ML-r2SCAN on a learned potential's paths predicts that S migration by the vacancy mechanism in BaCa3Zn4Hg10S18 (space group Pnma) (charge: -2, path: the easiest) has a barrier height for migration of 0.81 eV.
ML-r2SCAN predicts that a neutral Y vacancy (V_Y) in YIn5N6 (space group P31m) (μ_Y at the Y-rich limit) has an E_form of 9.48 eV.
ML-HSE06 gives Tm3Cu9SiI20 (space group P-31m) (remark: 4f levels left out) a predicted band gap of 2.35 eV.
ML-r2SCAN gives Ba2CaTb (space group P4mm) (remark: 4f levels left out) a predicted band gap of 0.00 eV.
ML-r2SCAN predicts that RbIrO4 (space group C2/c) has a predicted band gap of 0.72 eV.
ML-r2SCAN+rVV10 gives Pd5AgAlTe2 (space group Cmc21) a heat of formation of -0.41 eV per atom.
an ML model of a learned potential predicts that amorphous Ge34Sb8Se39Te19 has a ρ of 4.86 g/cm³.
ML-r2SCAN+rVV10 predicts that AgHgGaTe3 (space group Cm) (temperature: 300 K) has a lattice thermal conductivity without isotope scattering of 0.70 W/(m K).
ML-r2SCAN+rVV10 predicts that non-crystalline Te-W-As (32 at.% W and 23 at.% As, balance Te) (remark: a learned potential made the glass) has a ρ of 7.93 g/cm³.
ML-r2SCAN+U+rVV10 gives RbMnICl2 (space group C2/m) (temperature: 300 K) a lattice thermal conductivity without isotope scattering of 0.63 W/(m K).
ML-r2SCAN gives La12Nb4C9N15 (space group Fm-3m) a bulk resistivity at room temperature of 110 uOhm cm.
ML-r2SCAN+rVV10 gives the Na2In2BiAuS6(110) surface (space group Pnnm) a surface energy of 0.51 J m-2.
ML-r2SCAN with HSE06 band edges gives the Mg/ZnO(10-10) interface (remark: this method failed a lab check) a Schottky barrier Φn of -0.22 eV.
ML-r2SCAN+rVV10 gives the ordered BeTe0.8S0.2(152) surface (space group Imm2) a surface energy of 0.57 J m-2.
ML-r2SCAN predicts that ZrSi on ZnSe(110) has an interface energy per unit area of 0.20 J m-2.
ML-r2SCAN+rVV10 predicts that TlAcBr4 (space group C2/m) has a hole effective mass mh* of 1.24 m_0.